Machine-learning estimates, not calculations

With surrogate r2SCAN+rVV10, we obtain for cubic Laves phase MgCu2(100) on cubic NiMnSb(111) an interface separation energy of 2.79 J/m^2.